Estimates for ideal, clean interfaces

When a film of P-3m1 Ta2C(0001) on P3_121 IrGe4(0001) is calculated with estimated r²SCAN+rVV10, the work of separation is 4.25 J/m².

When a film of Imm2 Cu2SnTe3(010) on P-3m1 HfTe2(0001) is calculated with estimated r²SCAN+rVV10, the work of separation is 0.25 J/m².